Surrogate-model predictions for known or invented materials (not first-principles results).

ML-r2SCAN meta-GGA predicts that LaCoCr (space group Imma, #74) has a volume-normalized absorption cross section of a small nanosphere in water (700–1350 nm) of 3.97 μm²/μm³.
ML-r²SCAN+rVV10 gives Pu$_{3}$PGe$_{2}$ (space group Immm, #71) an intensity reflection coefficient at 650 nm of 45.9 %.
ML-r2SCAN meta-GGA gives Y$_{6}$Ru$_{2}$Ga (space group Immm, #71) a volume-normalized absorption cross section of a small nanosphere in water (700–1350 nm) of 4.70 μm²/μm³.
ML-r²SCAN shifted to the HSE06 gap predicts that MgZnBeO$_{3}$ (space group P6$_{3}$22, #182) has an absorption coefficient at 589 nm from direct transitions of 0.0 per μm.
ML-r²SCAN+rVV10 predicts that ThNi$_{2}$(10-11) grown on bcc W(111), fit 3 has a shortest distance across the interface of 2.42 angstrom.
ML-r2SCAN meta-GGA predicts that KHgAsO$_{4}$ (space group Pnma, #62) has an electron effective mass m$_{e}$* along the c direction of 0.48 m0.
ML-r²SCAN+rVV10 predicts that PtEuS3 (space group P321) has a volume-normalized absorption cross section of a small nanosphere in water (400–700 nm) of 9.0 μm²/μm³.
ML-r²SCAN+rVV10 gives K$_{2}$TiSe$_{3}$ (space group Cmc2$_{1}$, #36) an A^U of 1.68.
ML-r2SCAN meta-GGA gives double perovskite LiLa$_{2}$NbO$_{6}$ a c$_{V}$(298 K) of 0.426 J/(g K).
ML-r2SCAN meta-GGA gives RuPtGaAl (space group Pmmm) a longitudinal wave speed c$_{L}$ of 5.48 km/s.
ML-r2SCAN meta-GGA gives ordered CrP$_{0.5}$As$_{0.5}$ (space group Amm2, #38) a formation energy per atom including spin-orbit coupling of -0.44 eV per atom.
ML-r2SCAN meta-GGA predicts that YPt$_{5}$Al$_{2}$ (space group P3m1, #156) has an interband ε$_{2}$ averaged over 800–2500 nm of 36.1.
ML-r2SCAN meta-GGA predicts that SrIn$_{2}$RuAs (space group P4/mmm, #123) has an optical dielectric constant (imaginary part, 633 nm) of 14.3.
ML-r2SCAN meta-GGA gives PO(SO$_{4}$) (space group P-1, #2) a Fröhlich α (electrons) of 3.8.
ML-r2SCAN meta-GGA gives V$_{9}$Hg$_{2}$B$_{16}$ (space group P-3m1, #164) a r.m.s. Fermi speed of 3.37 ×10⁵ m/s.
ML-r2SCAN meta-GGA predicts that Hf4CoPd (space group P4/mmm) has a Young's modulus of elasticity of 160 GPa.
ML-r2SCAN meta-GGA predicts that CdAl4P4S (space group R3m) has a widest gap in the phonon density of states of 17 cm-1.
ML-r²SCAN+rVV10 shifted to the HSE06 gap predicts that Ge8H4FN3O3 (space group P-1) has a n(589 nm) of 2.29.
ML-r²SCAN+rVV10 predicts that Cs2LiPaO4 (space group P2/m) has a splitting of the top two valence bands of 0.417 eV.
ML-r²SCAN and r²SCAN+rVV10 predicts that LaYTe$_{3}$ (space group Pnma, #62) has a refractive index n of 3.18.
ML-r2SCAN meta-GGA predicts that a neutral vacancy on the Ti sublattice in TiRuP (space group P-62m, #189) (under titanium-rich conditions) has a formation energy without structural relaxation of 2.85 eV.
ML-r²SCAN+rVV10 gives C$_{2}$H$_{4}$NaO$_{6}$P (space group P2/c, #13) a Young's modulus of elasticity of 39.6 GPa.
ML-r2SCAN meta-GGA gives NaNd2NbO6 (space group C2/m) an effective mass of the electron polaron of 6.0 m0.
ML-r2SCAN meta-GGA predicts that Y$_{2}$MgPt$_{3}$ (space group P4/mmm, #123) has an optical dielectric constant (imaginary part, 633 nm) of 12.1.
ML-r²SCAN+U+rVV10 and HSE06 predicts that KIn2PuI6 (space group R3) has a birefringence magnitude of 0.036.
ML-r2SCAN meta-GGA gives SrCa$_{4}$Al$_{4}$Zn$_{8}$Cu$_{14}$ (space group Pmmn, #59) an A^U of 0.240.
ML-r2SCAN meta-GGA predicts that GaAg$_{2}$Bi$_{2}$Se$_{5}$ (space group P4mm, #99) has a N(E$_{F}$) with SOC of 0.245 per eV per atom.
ML-HSE06 hybrid DFT gives a (021)-oriented surface of Sr$_{2}$LiFe$_{7}$O$_{12}$ (space group Pmc2$_{1}$, #26) (from the bulk band edges) an EA of 3.15 eV.
ML-r2SCAN meta-GGA gives GdY$_{8}$AgPSe$_{8}$ (space group Fm-3m, #225) a lateral contraction ratio ν of 0.278.
ML-r²SCAN+U gives CuBe$_{4}$O$_{5}$ (space group P1, #1) a largest site-resolved magnetic moment of 0.70 Bohr magnetons.
ML-r²SCAN shifted to the HSE06 gap predicts that SrLuAl3O7 (space group Cmm2) has an absorption coefficient at 589 nm from direct transitions of 0.0 per μm.
ML-r2SCAN meta-GGA gives Ca$_{8}$Pd$_{2}$Cu (space group C2/m, #12) a spin polarization at the Fermi level of 3 %.